Calculated results with some random noise added

low quartz (SiO2), complex of Ga substituting for Si and Ge on the Si sublattice at nearest-neighbour separation by approximate HSE06 -> transition level above valence band (+1/0) 0.49 eV
hafnon (HfSiO4), La in place of one Hf atom by approximate HSE06 -> transition level above valence band (0/-1) 0.57 eV
4H-SiC, F on C's site next to a vacancy of Si by approximate HSE06 -> (-2/-3) level measured from the valence band maximum 2.46 eV
wurtzite GaN in P63mc, nearest-neighbour pair of the Ca_Ga substitutional defect and Ca substituting for Ga by approximate HSE06 -> E(-1/-2) − E_VBM 0.88 eV
Hf0.5Zr0.5O2 in hafnia's polar orthorhombic form, with Hf and Zr in alternate (001) planes, Mg on the Hf site paired with a Sr_Hf substitution by approximate HSE06 (remark: the host may rearrange around Mg_Hf–Sr_Hf(-2)) -> 0/-2 thermodynamic level (from VBM) 1.24 eV
Si-I, C_i-F_i pair by approximate HSE06 (remark: at or just beyond a band edge in HSE06) -> +2/0 charge-state transition energy above the VBM -0.26 eV
monoclinic HfO2, 1NN complex of Ba at a site normally held by Hf with Ba occupying one Hf site by approximate HSE06 (remark: Ba_Hf–Ba_Hf(-2) has rearranged away from the named sites) -> transition level above valence band (-2/-4) 2.05 eV
α-Al2O3, C_O substitutional defect and the Cu_i defect on neighbouring sites by approximate HSE06 (remark: the host may rearrange around C_O–Cu_i(+3); a level of C_O–Cu_i may be missing) -> position of the +3/+1 level above the VBM 2.14 eV